Source of all values: a machine-learned model estimating the named method's output, not calculations or measurements. Some random noise has been added.

The ML-HSE06 result for the pair stabilization energy (energy saved by combining two neutral defects into a neutral complex) of the Nb_i defect as a nearest neighbour of As at a site normally held by O in ZrO2 is 3.9 eV.
Note that the ML-HSE06 pair dissociation energy (energy needed to split the neutral pair into isolated neutral defects) for the Si_Ti substitutional defect and C at an interstitial site on neighbouring sites in SrTiO3 is about 1.69 eV.
In ML-HSE06, the association energy (energy released on pairing, with all species neutral) associated with the Zn adatom with La on the Mo sublattice as its nearest neighbour in monolayer MoS2 is 2.14 eV.
For the binding energy (energy released when two neutral defects form a neutral pair) of a single Au atom replacing Si paired with the Pd_i defect at nearest-neighbour distance in β-Si3N4, ML-HSE06 yields about 4.1 eV.
The ML-HSE06 pair dissociation energy (energy needed to split the neutral pair into isolated neutral defects) for the nearest-neighbour pair of a single Al interstitial and Cl occupying one Te site in ZnTe is 0.8 eV.
In this work, the defect binding energy (pair and separate parts all uncharged, positive means bound) for the first-neighbour pair formed by substitutional Sb on the O site and Ta on the Sn sublattice in SnO2 at the ML-HSE06 level is 0.5 eV.
We consider a pair of adjacent defects in rutile TiO2 comprising one Al atom in an interstitial position and Cl at an interstitial site, for which the ML-HSE06 defect-pair binding energy (all species neutral, positive for attraction) is 2.9 eV.
For O at an interstitial site as a nearest neighbour of a single Mn interstitial in cuprite Cu2O, the ML-HSE06 pair binding energy (energy of the isolated neutral defects minus that of the neutral pair) is 3.0 eV.
As for one Li atom in place of a host Cu atom and one Zr atom in place of a host Cu atom on neighbouring sites in cuprite Cu2O, the binding energy (neutral pair relative to its separate neutral parts, positive if bound) with ML-HSE06 comes out at about 1.3 eV.
Here the binding energy (separated minus paired, all defects neutral) for Ca substituting for Si adjacent to Pd on the Si sublattice in 3C-SiC is given by ML-HSE06 as 0.5 eV.
The ML-HSE06 functional places the defect-pair binding energy (all species neutral, positive for attraction) for an extra W atom between lattice sites and B at an interstitial site in adjacent positions in the zinc-blende GaAs lattice at 2.0 eV.
ML-HSE06 puts the pair binding energy (neutral charge states, negative if unbound) for the first-neighbour pair formed by interstitial Sc and the Au interstitial in Al2O3 (R-3c) at about 4.28 eV.
Next is an extra Na atom between lattice sites immediately neighbouring one C atom in place of a host O atom in BeO (P63mc) (remark: all defects neutral), where ML-HSE06 puts the pair binding energy at about 5.58 eV.
The pairwise binding energy obtained with ML-HSE06 for an adsorbed H atom immediately neighbouring Sb at a site normally held by S in monolayer WS2 (remark: all defects neutral) is 1.40 eV.
